formula  space group  case  theory  remark  result
bilayer SrF<sub>4</sub>  -  -  ML-r2SCAN+rVV10  this method failed a lab check  reversible work of separation per unit interface area 0.359 J/m²
LuZrN2  R-3m  (10-17) surface  ML-GGA-PBEsol  -  vacuum work function 2.66 eV